Output of a DFT surrogate for known or invented materials (not simulated directly).

Formula  Space group  Functional  Elastic shear modulus [GPa]
ordered Hf0.25Zr0.75Ag2I6  I-42d  ML-r2SCAN+rVV10  6.1